Machine-learning estimates for known or invented materials

[ML-DFT (r2SCAN)] Tb3Zn3Ga8 (Immm): plasma frequency along the direction where it is lowest = 3.51 eV
[ML-DFT (r2SCAN)] K2NaCrH6 (P-3m1): ab-plane hole mass = 48 m_0